Compound; Space group; Method; Result
TaNi3Pd2Au2; Cm; ML-DFT-r2SCAN; states at Fermi level with spin-orbit coupling 0.537 per eV per atom
SnPO3Cl3; P-1; ML-DFT-r2SCAN; predicted least direct gap 3.86 eV